1. a-Mo<sub>70</sub>Bi<sub>19</sub>Co<sub>11</sub>: ML-r2SCAN (remark: a learned potential made the glass) ρ 10.21 g/cm^3
2. In0.375Ga0.625As0.8125Sb0.1875/Cd0.0625Mg0.9375S0.8125Te0.1875 on GaSb(001): ML-HSE06 + SOC (remark: this method failed a lab check) ΔE<sub>v</sub> (first layer relative to the second layer) 1.48 eV
3. CaMg<sub>2</sub>Sb<sub>2</sub> (0001) (P-3m1)/Sb<sub>2</sub>S<sub>3</sub> (100) (Pnma) interface: ML-r²SCAN+rVV10 (remark: this method failed a lab check) work of separation (WoS) 0.41 J m⁻²
4. PtIrO4 (P2/m), (10-1) surface: ML-RPBE adsorption energy of OOH calculated with the RPBE functional 3.78 eV
5. Ni<sub>2</sub>Si (100) (Pnma)/Sb<sub>2</sub>S<sub>3</sub> (100) (Pnma) interface: ML-r²SCAN+rVV10 (remark: this method failed a lab check) work of separation (WoS) 1.64 J m⁻²
6. NaI (P4/nmm): ML-r²SCAN+rVV10, averaged at 300 K avg. m<sub>h</sub>* 1.58 m₀
7. RuGa on a Si (100) substrate: ML-r²SCAN with HSE06 band edges (remark: this method failed a lab check) Φ<sub>Bn</sub> 0.63 eV
8. β-(In<sub>x</sub>Ga<sub>1−x</sub>)<sub>2</sub>O<sub>3</sub> (x = 0.25)/β-Al<sub>x</sub>In<sub>1−x</sub>GaO<sub>3</sub> (x = 0.5) heterojunction on a (001) β-Al<sub>0.75</sub>In<sub>0.25</sub>GaO<sub>3</sub> substrate: an ML model of a dielectric-dependent hybrid + SOC (remark: this method failed a lab check) ΔE<sub>v</sub> (first layer relative to the second layer) -0.10 eV